Calculated results with some random noise added

Compound, Case, Theory, Binding energy for E_F pinned at mid-gap [eV]
monoclinic HfO2, substitutional Si on the Hf site adjacent to Lu at a site normally held by Hf, approximate HSE06, 0.04